crystal & functional & remark & ideal work of separation (W$_{sep}$) [J/m²] \\
\hline
MoSi2-type TaNi$_2$(110) on rhombohedral BaTiO$_3$(11$\bar{2}$0) & ML-r²SCAN+rVV10 & this method failed a lab check & 1.98 \\